Estimated by a model fitted to DFT

crystal, symmetry, system, method, result
monoclinic HfO2, -, complex of a lanthanum atom occupying a hafnium site and an oxygen atom at an interstitial site, estimated HSE06, neutral binding energy 1.09 eV
alpha-quartz SiO2, P3221, P_O-Cu_i pair, ML-estimated HSE06, binding energy evaluated at the conduction band's bottom 0.24 eV
hexagonal GaN, -, C on N's site next to Zr on Ga's site, estimated HSE06, binding energy (Fermi level at the valence band's top) -0.28 eV
silicon, -, Ba-on-Si substitution next to substitutional Ga on the Si site, ML-HSE06, energy gain upon Ba_Si(+1) + Ga_Si(-1) → Ba_Si–Ga_Si(0) 1.22 eV
4H-SiC, -, "phosphorus on the silicon site next to an extra, interstitial iron atom", ML-estimated HSE06, binding energy of the neutral pair 0.14 eV
α-Al2O3, -, complex of Ag at a site normally held by Al and the Mg_Al substitutional defect at nearest-neighbour separation, ML-estimated HSE06, reaction energy gain for Ag_Al(0) + Mg_Al(-1) → Ag_Al–Mg_Al(-1) 0.36 eV